Values estimated by a neural network for possibly hypothetical materials (not simulated directly)

[ML-HSE06] Ge1 S1 (space group R3m, No. 160), antisite Ge on the S sublattice (Ge_{S}) (remark: further charges may be stable): ε(1−/0) − E_v = 0.2 eV
[ML-r2SCAN with HSE06's shift] a-Hf20Si15.7O49.4N14.8 (remark: a learned potential made the glass; this method failed a lab check): predicted Tauc gap = 4.4 eV
[ML-HSE06] Ag1 C2 La1 O6 (space group C2/c, No. 15), (22-1) face, from the bulk band edges: ionization potential = 7.3 eV
[ML-r2SCAN] Dy1 Fe1 Ge6 O12 (space group Pnma, No. 62): E_form = -1.9 eV atom⁻¹
[ML-r2SCAN] K3OI (space group Pm-3m), (310) surface: surface energy σ = 0.3 J m⁻²
[ML-r2SCAN+U and HSE06] Fe1 P1 S5 Zn1 (space group Cc, No. 9): static relative permittivity = 9
[ML-HSE06+SOC] InAlAs (In fraction 0.0625)/InAlAs (In fraction 0.375) interface, pseudomorphic on In0.8125Ga0.1875As0.3125P0.6875(110) (remark: this method failed a lab check): valence band offset E_v(In0.0625Al0.9375As) − E_v(In0.375Al0.625As) = -0.1 eV
[ML-RPBE] B9Ge2BiAs6 (space group Imm2), (010) surface: *OH adsorption energy ΔE from RPBE = -0.5 eV